Surrogate-model predictions

monoclinic HfO2 (10-1) on a RbHoSe2 (10-11) substrate / estimated r²SCAN+rVV10 / W_sep: 0.87 J/m²